Estimates, from a fitted model

# ML-estimated incompressibility [GPa]; ML-estimated total thermal conductivity [W/m·K]; ML-estimated volume per atom V₀ [Å³/atom]; ML-estimated enthalpy of formation ΔH_f [eV/atom]; ML-estimated Debye temperature [K]
HgRbP3O9 41.8, 1.45, 14.81, -2.16, 297
Ta2Hf3Si5 169, 18.0, 16.27, -0.78, 385
AgBi0.88Fe0.12Si2O6 84, 1.54, 13.24, -2.19, 366
Fe4Zr3LaRbGe7 104, 2.63, 18.06, -0.56, 358
Ca0.25Ta0.75C2 204, 20.4, 10.85, -0.30, 512
hexagonal H3Pd5 (#193) 171, 34.5, 9.86, -0.09, 285
cubic Fe1.76Mg0.24SiS4 (#227) 88, 2.12, 17.75, -0.71, 394
Be2Na2Ge6O15 80, 3.08, 12.00, -2.19, 463
S3Ir5 209, 33.1, 15.63, -0.18, 299
KTbTe2O8 84, 2.59, 14.39, -1.93, 342
Mn3.2Ga0.8 111, 9.5, 13.27, -0.15, 401
Os2As3 187, 10.7, 16.49, -0.23, 384
Tc3Al6Ba5BrO24 61, 2.07, 16.08, -2.80, 346
Pt0.05Zn1.87Ti1.04O4 167, 2.48, 10.79, -2.46, 498
Ti3P4 117, 7.6, 15.92, -1.08, 541
Sr4SBr6 29.8, 0.79, 31.0, -2.44, 194
B2GeW5 321, 19.7, 12.70, -0.20, 404
Zn3Al2Si3O12 179, 3.86, 9.52, -2.88, 675
Ni4LaSi 135, 18.2, 14.58, -0.53, 357
RuSi2 199, 16.8, 13.81, -0.50, 600
Zn2MgNaH7 26.5, 1.99, 11.29, -0.13, 402
LaRb3Eu3I6Br6 16.7, 0.55, 40.2, -2.04, 125
Ta0.9Rh0.1 211, 17.5, 17.69, -0.14, 263
Lu8Se 55, 7.9, 27.9, -0.48, 185